Output of a DFT surrogate for real and hypothetical materials (not first-principles results):

| Formula | Space group | System | Method | Energy to exchange two nearby atoms [eV] |
|---|---|---|---|---|
| AlCTi2 | P63/mmc, No. 194 | pair of Ti_Al and Al_Ti antisite defects, charge: 0 | ML-DFT-r2SCAN | 3.54 |